At the ML-r2SCAN+rVV10 with HSE06 band edges level, a Li-on-Zn substitution (LiZn) in Zn₃BeTe₄ (zinc beryllium telluride) [#215] (remark: further charges may be stable) shows a transition level ε(0/−) measured from the VBM of 0.1 eV.

According to ML-HSE, a N-on-Al antisite defect (NAl) in ordered Ga₀.₂₅Al₀.₇₅N [#8] (remark: further charges may be stable) has a transition level ε(0/−) measured from the VBM of 2.6 eV.

At the ML-r2SCAN with HSE06 band edges level, Al on N's site in YAl7N8 [Cm] (remark: further charges may be stable) shows a transition level ε(0/−) measured from the VBM of 3.2 eV.

According to ML-r2SCAN with HSE06 band edges, an O interstitial (Oᵢ) in CaFeSb₄O₁₂ [#2] (remark: further charges may be stable) has a transition level ε(0/−) measured from the VBM of 1.3 eV.

According to ML-HSE, C on Sb's site in AlSb [F-43m] (remark: further charges may be stable) has a transition level ε(0/−) measured from the VBM of 0.1 eV.

At the ML-DD-RSH-CAM level, a H interstitial (Hᵢ) in Rb₂Pt(CN)₄ [#74] (remark: further charges may be stable) shows a transition level ε(0/−) measured from the VBM of 4.7 eV.

According to ML-r2SCAN+rVV10 with HSE06 band edges, a N-on-Te substitution (NTe) in CsCuHfTe₃ (cesium copper hafnium telluride) [#11] (remark: further charges may be stable) has a transition level ε(0/−) measured from the VBM of 0.1 eV.

According to ML-r2SCAN+rVV10 with HSE06 band edges, a Ge-on-Se antisite defect (GeSe) in GeSe [#160] (remark: further charges may be stable) has a transition level ε(0/−) measured from the VBM of 0.1 eV.

At the ML-r2SCAN with HSE06 band edges level, a Si-on-Sr antisite defect (SiSr) in Sr₂SiS₄ [#4] (remark: further charges may be stable) shows a transition level ε(0/−) measured from the VBM of 3.2 eV.

At the ML-r2SCAN with HSE06 band edges level, a Ni-on-In substitution (NiIn) in In₆WO₁₂ (indium tungsten oxide) [#148] (remark: further charges may be stable) shows a transition level ε(0/−) measured from the VBM of 2.0 eV.

According to ML-r2SCAN with HSE06 band edges, an Er-on-Hf substitution (ErHf) in HfO₂ (hafnium oxide) [#14] (remark: further charges may be stable; 4f levels left out) has a transition level ε(0/−) measured from the VBM of 0.7 eV.

At the ML-r2SCAN with HSE06 band edges level, a N-on-O substitution (NO) in CaMg₄O₅ (calcium magnesium oxide) [#119] (remark: further charges may be stable) shows a transition level ε(0/−) measured from the VBM of 2.4 eV.

According to ML-DD-RSH-CAM, a Mn-on-Ga substitution (MnGa) in ordered GaSb₀.₂₅As₀.₇₅ [#215] (remark: further charges may be stable) has a transition level ε(0/−) measured from the VBM of 0.1 eV.

At the ML-HSE level, an Ag-on-In antisite defect (AgIn) in AgInSeO [#9] (remark: further charges may be stable) shows a transition level ε(0/−) measured from the VBM of 0.3 eV.

According to ML-r2SCAN+rVV10 with HSE06 band edges, a Ge-on-P substitution (GeP) in AlP (aluminum phosphide) [#129] (remark: further charges may be stable) has a transition level ε(0/−) measured from the VBM of 0.6 eV.

At the ML-r2SCAN with HSE06 band edges level, a Nb-on-Li antisite defect (NbLi) in Li₃NbSe₂S₂ [#35] (remark: further charges may be stable) shows a transition level ε(0/−) measured from the VBM of 2.9 eV.

At the ML-HSE level, a Mg-on-Sc substitution (MgSc) in ScPSe₃S [#2] (remark: further charges may be stable) shows a transition level ε(0/−) measured from the VBM of 0.6 eV.

According to ML-r2SCAN with HSE06 band edges, a N interstitial (Nᵢ) in SrVZnN₃ (strontium vanadium zinc nitride) [#26] (remark: further charges may be stable) has a transition level ε(0/−) measured from the VBM of 1.7 eV.

According to ML-r2SCAN with HSE06 band edges, a Se-on-C substitution (SeC) in C₃H₄ON₂S [#2] (remark: further charges may be stable) has a transition level ε(0/−) measured from the VBM of 3.2 eV.

At the ML-r2SCAN with HSE06 band edges level, a C-on-P substitution (CP) in CdP₂ (cadmium phosphide) [#96] (remark: further charges may be stable) shows a transition level ε(0/−) measured from the VBM of 0.6 eV.

At the ML-HSE level, a Si-on-Sb substitution (SiSb) in SrSb₂F₁₂ [#2] (remark: further charges may be stable) shows a transition level ε(0/−) measured from the VBM of 2.7 eV.

At the ML-r2SCAN with HSE06 band edges level, V on Rh's site in Sr2RhTaO6 [I4/m] (remark: further charges may be stable) shows a transition level ε(0/−) measured from the VBM of 2.8 eV.

According to ML-DD-RSH-CAM, a Fe-on-Si substitution (FeSi) in TiSnSi₂Se₆ [#146] (remark: further charges may be stable) has a transition level ε(0/−) measured from the VBM of 0.2 eV.

At the ML-HSE level, Pd on Al's site in Al2O3 [R-3c] (remark: further charges may be stable) shows a transition level ε(0/−) measured from the VBM of 4.2 eV.